Surrogate-model predictions

| Formula | Theory | Remark | Work of separation [J/m²] |
|---|---|---|---|
| cubic Co$_2$MnSi(211) covered by monoclinic TiO(001) | ML-r2SCAN+rVV10 | - | 2.96 |
| P4/nmm Ta2Se(001) on P4/nmm LaOBr(001) | ML-r2SCAN+rVV10 | this method failed a lab check: work of separation | 0.26 |